# Neural-network predictions for real and hypothetical materials (not first-principles results)

Within ML-r2SCAN shifted to the HSE06 gap, orthorhombic LiBiHfO4 (Imma, orthorhombic) is found to have an onset of direct absorption at 1 per μm of 4.05 eV. Within ML-DFT (r2SCAN), La2Mo3O12 (Pbcn) is found to have a density of 3.34 g/cm³. The (011) surface of triclinic Mg3Ge2B6O16 (P-1, triclinic) (from the bulk band edges) was studied in ML-DFT (r2SCAN), where its electron affinity equals 2.69 eV. Within ML-DFT (r2SCAN), tetragonal NaScO2 (P41212, tetragonal) is found to have a Poisson ratio of 0.276. Within ML-DFT (r2SCAN), tetragonal LaCoZnRh2 (I-4m2, tetragonal) is found to have a volume of 17.7 Å³ per atom. Within ML-r2SCAN+U, trigonal FeBrF (P3, trigonal) is found to have a hole density of states mass of 15.0 m_e. Li4GeIr2SiS10 (P1) was studied in ML-r2SCAN+U shifted to the HSE06 gap, where its birefringence at 589 nm equals 0.32. monoclinic SrAgScO3 (P21/m, monoclinic) was studied in ML-DFT (r2SCAN), where its Poisson ratio equals 0.347. I vacancy in PaTe4I (P2) was studied in ML-r2SCAN+rVV10 with HSE06 band edges (remark: further charges may be stable), where its transition level below conduction band (+1/0) equals 0.52 eV. Within ML-DFT (r2SCAN), CaSrZn4 (Imm2) is found to have an interband ε2 (1.25 eV) of 25.0. tetragonal Zn2SO (I-42d, tetragonal) (at 300 kelvin) was studied in ML-DFT (r2SCAN), where its median lifetime (heat carriers) equals 61 ps. Nb-Bi-O-N glass (cation ratio Nb:Bi = 62:38, N/(N+O) = 0.42) was studied in ML-r2SCAN+rVV10 (remark: a learned potential made the glass), where its mean coordination of the cations equals 5.39. Within ML-DFT (r2SCAN), orthorhombic La2Pd5Si3 (Ibam, orthorhombic) is found to have a lowest plasma frequency of 2.13 eV. Within ML-DFT (r2SCAN), monoclinic TiPtAg (Cm, monoclinic) is found to have a rms Fermi velocity of 4.30 ×10⁵ m/s. Within ML-DFT (r2SCAN), trigonal Mg2Zn6Ga (P-3m1, trigonal) is found to have a universal anisotropy index of 5.7. Within ML-r2SCAN + spin-orbit coupling, rhombohedral Rb4Ge2Te3W3O24 (R-3m, rhombohedral) is found to have a valence spin splitting of 0.00 meV.